Estimated by a model fitted to DFT

Calculations on TiSb2(110) grown on Bi2Te2Se(0001) with surrogate r2SCAN+rVV10 (remark: this method failed a lab check: work of separation) yield a work of separation of 0.49 J/m2.